Estimates from a network trained on simulations for materials that may not exist

Sr2ZnSbP (space group P21/m), at 300 K / ML-r2SCAN+rVV10 / heat-carrier mean free path (median) 21.7 nm
CdFe3O32P8Zn8 (space group P-1, no. 2), at 300 K / ML-r2SCAN+U / heat-carrier mean free path (median) 22.9 nm
Ag6MnN2O6P2 (space group P-1, no. 2), at 300 K / ML-r2SCAN+rVV10 / heat-carrier mean free path (median) 4.1 nm
BiO5PSn (space group P-1, no. 2), at 300 K / ML-r²SCAN / heat-carrier mean free path (median) 17.3 nm
F26Mg7Ra6 (space group Immm, no. 71), at 300 K / ML-r²SCAN / heat-carrier mean free path (median) 5.0 nm
LaNO4 (space group Pcca, no. 54), at 300 K / ML-r²SCAN / heat-carrier mean free path (median) 4.3 nm
Al5Bi2GeLiS13 (space group P-6m2, no. 187), at 300 K / ML-r²SCAN / heat-carrier mean free path (median) 29.1 nm
Y4O7 (space group P-1), at 300 K / ML-r²SCAN / heat-carrier mean free path (median) 39 nm
BaBiKO6W (space group R3, no. 146), at 300 K / ML-r²SCAN / heat-carrier mean free path (median) 3.7 nm
P2S2Se (space group P21/c, no. 14), at 300 K / ML-r2SCAN+rVV10 / heat-carrier mean free path (median) 23.0 nm
La7VO7Se5 (space group Cmcm), at 300 K / ML-r2SCAN+U / heat-carrier mean free path (median) 18.5 nm
Gd2LiS4Tl (space group Cmcm, no. 63), at 300 K / ML-r²SCAN / heat-carrier mean free path (median) 9.4 nm
Ag2Al2Se3Te (space group C2, no. 5), at 300 K / ML-r2SCAN+rVV10 / heat-carrier mean free path (median) 6.6 nm
LaO4V (space group I41/a, no. 88), at 300 K / ML-r²SCAN / heat-carrier mean free path (median) 19.8 nm
olivine FeMgO4Si, at 300 K / ML-r2SCAN+U / heat-carrier mean free path (median) 25.4 nm
Cu2OS2Sr (space group Pmmn, no. 59), at 300 K / ML-r²SCAN / heat-carrier mean free path (median) 23.2 nm